I4/mmm Li2CN2(100) on Fm-3m Na2O(111)
functional: ML-r²SCAN+rVV10 with HSE06 band edges
VBO (Li2CN2 − Na2O): -0.33 eV

ThS2Se2 homobilayer
functional: ML-r²SCAN+rVV10
remark: this method failed a lab check
work of separation: 0.265 J m⁻²